Surrogate-model predictions

surrogate r2SCAN+rVV10 run on TlCl (100) [Pm3̄m] with a KCuO₂ (010) [Cmcm] overlayer finished: W_sep = 0.49 J/m2
surrogate r2SCAN+rVV10 run on film of TiAl (101) on fluorite-type CeO₂ (111) (remark: this method failed a lab check: a work of adhesion's change between two substrates) finished: W_sep = 2.75 J/m2